These calculated values have been blurred a little, so none is exact

approximate r2SCAN run on SiC, Ni atom at an interstitial site [0], 4H finished: energy barrier for diffusion (excluding formation) (within the (0 0 1) plane) = 1.3 eV